Task: estimate the ML-r2SCAN+rVV10 result for the (111) surface of Ba3Al2N4 (space group Pnna).
Answer: surface energy 0.9 J/m2

Q: What does ML-r2SCAN meta-GGA give for a (01-18)-oriented rhombohedral LaHf3O4 surface (space group R-3m)?
A: The surface energy is 1.2 J/m2.

Q: What does ML-r2SCAN meta-GGA give for a (203)-oriented orthorhombic Be3Zn2Cd3Te2S6 surface (space group Cmce)?
A: The surface energy is 0.4 J/m2.

Task: estimate the ML-r2SCAN meta-GGA result for a (110)-oriented monoclinic CsNd(CO3)2 surface (space group C2/c).
Answer: surface energy 0.4 J/m2

Task: estimate the ML-r2SCAN meta-GGA result for a (105)-oriented tetragonal CoNiPt surface (space group I4mm).
Answer: surface energy 2.0 J/m2

Q: What does ML-r2SCAN+rVV10 give for a (010)-oriented monoclinic Ag3SbTe2S2 surface (space group Cc)?
A: The surface energy is 0.4 J/m2.

Q: What does ML-r2SCAN meta-GGA give for a (119)-oriented orthorhombic Sr2Zn3Si surface (space group Fmmm)?
A: The surface energy is 0.8 J/m2.

Task: estimate the ML-r2SCAN meta-GGA result for a (0001)-oriented trigonal Ac3Nb15Al6Ge2C9 surface (space group P-3c1).
Answer: surface energy 1.0 J/m2

Task: estimate the ML-r2SCAN+rVV10 result for a (010)-oriented monoclinic Zn2BeS3 surface (space group Cc).
Answer: surface energy 0.7 J/m2

Task: estimate the ML-r2SCAN meta-GGA result for a (110)-oriented tetragonal Hf2Ir surface (space group I4/mcm).
Answer: surface energy 2.1 J/m2

Q: What does ML-r2SCAN meta-GGA give for a (21-31)-oriented hexagonal InFe3Cd2 surface (space group P6/mmm)?
A: The surface energy is 1.2 J/m2.

Task: estimate the ML-r2SCAN+U+rVV10 result for a (210)-oriented triclinic TaB3Sb2H3O12F3 surface (space group P1).
Answer: surface energy 0.7 J/m2